Machine-learning estimates for known or invented materials

Compound  Symmetry  Functional  Result
Be8Ni8Bi14UO40  P2/m, monoclinic  ML-r2SCAN meta-GGA  bulk modulus 105 GPa
Au2SbSe4  P4/nnc  ML-HSE06+D3  predicted band gap 0.00 eV